# Neural-network predictions for materials that may not exist (not calculations)

monoclinic In5Sn24Sb5 [C2/c] (at 300 K) was studied in ML-DFT (r2SCAN), where its anharmonic phonon linewidth as a percentage of phonon frequency (weighted by heat capacity) equals 3.28. Within ML-DFT (r2SCAN), monoclinic TeP2 [P21/c] (at 300 K) is found to have an anharmonic phonon linewidth as a percentage of phonon frequency (weighted by heat capacity) of 0.79.